glassy Te$_{64}$La$_{23}$Sn$_{13}$; ML-r2SCAN+rVV10 (remark: a learned potential made the glass); ΔE$_{f}$: -0.8 eV per atom
Mg3BSbN2 in Pm-3m, (110) surface; ML-r2SCAN+rVV10; ionisation energy: 3.6 eV
intermetallic Nb$_{5}$Ru$_{6}$Hf in Immm, No. 71; ML-DFT-r2SCAN; bare plasma frequency ω$_{pl}$: 3.6 eV
intermetallic MnHf$_{2}$ in P6/mmm, No. 191, (11$\bar{2}$3) face; ML-DFT-r2SCAN; WF: 3.6 eV
AcBiO$_{2}$Se in Cmcm, No. 63; ML-r2SCAN+rVV10; ΔE$_{f}$: -2.3 eV per atom
Ta (111)/1L WSSe (S side down) junction; ML-r2SCAN+rVV10 with HSE06 band edges (remark: this method failed a lab check); Φ$_{Bn}$: 0.7 eV
trigonal CaCd$_{2}$Sb$_{2}$ (01$\bar{1}$1) covered by hexagonal Zr (0001), coincidence cell 4; ML-r2SCAN+rVV10 (remark: this method failed a lab check); work of interfacial separation: 2.0 J/m2
(NH$_{4}$)$_{2}$C$_{6}$O$_{8}$N$_{6}$ in C2/m, No. 12, nitrogen antisite on the hydrogen site (NH); ML-r2SCAN with HSE06 band edges (remark: further charges may be stable); E(+/0) - E$_{VBM}$: 0.8 eV
SrLa2Po4 in Pnma; ML-DFT-HSE06; clamped-ion dielectric permittivity ε(∞): 9
a-Hf$_{63}$Al$_{37}$ (ρ = 2.179 g/cm³); ML-r2SCAN+rVV10 (remark: a learned potential made the glass); ΔE$_{f}$: -0.1 eV per atom
ZrIr3 in Pm-3m, (211) surface; ML-BEEF-vdW, on RPBE's structures; E$_{ads}$(Cl) from BEEF-vdW: -1.9 eV
BrF$_{4}$Li in C2/c, No. 15; ML-DFT-r2SCAN; hole mass: 9 m0